Task: estimate the ML-r2SCAN+rVV10 with HSE06 band edges result for Fm-3m Li2Te(111) on Fm-3m Cs2PtCl6(100).
Answer: valence band lineup (Li2Te measured from Cs2PtCl6) 2.27 eV

Task: estimate the ML-r2SCAN meta-GGA result for paired Ta-on-Os and Os-on-Ta antisites in tetragonal tantalum osmium boride Ta2OsB2 (#128) (charge: 0).
Answer: formation energy of a close antisite pair 1.67 eV

Task: estimate the ML-r2SCAN meta-GGA result for orthorhombic potassium aluminum oxide KAl3O5(1 1 0) surface (#19).
Answer: VBM depth below vacuum 4.62 eV

Task: estimate the ML-HSE06 hybrid DFT result for triclinic strontium rhodium vanadium oxide Sr2RhVO6 (#2).
Answer: estimated bandgap energy 1.61 eV

Task: estimate the ML-HSE06 hybrid DFT result for a substitutional lithium impurity at the zinc site (LiZn) in tetragonal ordered ZnSn0.5Si0.5As2 (#82) (remark: further charges may be stable).
Answer: (0/-1) thermodynamic transition level above the valence band edge 0.02 eV

Task: estimate the ML-r2SCAN meta-GGA result for triclinic lanthanum ruthenium germanide LaRuGe2 (#2).
Answer: formation energy -0.73 eV per atom

Task: estimate the ML-r2SCAN meta-GGA result for the (010) surface of YBiAl2O6 (P21/m) (from the bulk band edges).
Answer: VBM depth below vacuum 5.70 eV

Task: estimate the ML-r2SCAN meta-GGA result for Cl in Pd at 400 K.
Answer: segregation free energy at grain boundaries (ΔF_seg) -0.91 eV